Estimates, from a fitted model

Table. ML-estimated bandgap [eV].
Ga0.95Tl0.05N: 2.87
K4Hf3Se13.5S0.5: 1.97
Ga0.72In0.28N: 2.38
ZrSnS0.15O3.85: 4.31
Li2VFeSiO7: 2.29
Ba3Al2(PS4)4: 3.62
CuGa0.9In0.1S2: 2.33
Ga1.79Sb0.21Se0.3: 0.88
Nd2Ir1.8Ru0.2O7 (Fd-3m): 0.21
BaAg2SiS4: 2.40
Mg0.8Mn1.2OsS6: 0.94
K1.7Rb0.3BaSiSe4: 3.20
Ba7(CoS3)5: 1.10
InHGeO4: 4.18
DyGa3S6: 2.77
KSc(TeO3)2: 4.06
Ag3SF: 1.26
CaTeS2O9: 4.57
As66Pr: 0.75
Cs2AgBi0.9Sb0.1Br6: 2.14
Co2FeS4: 0.33
VH8CSeN3O4 (C2/c): 2.79
Fe0.83Ga1.17O3: 2.39
Cs0.6Tl0.4GaS2: 2.96
In8Ag8Te9S7: 1.32
Cu2CoGe2S6O: 1.74
KAlS2: 4.48
SmCoF5: 4.51
Li3GaB4O9: 5.41
CuIn0.8Al0.2Te2: 1.16
GdP2BiO8: 5.05
Sm(AuS)3: 1.80